A: AgCo has an ML-estimated elastic constant C12 of 37 gigapascals.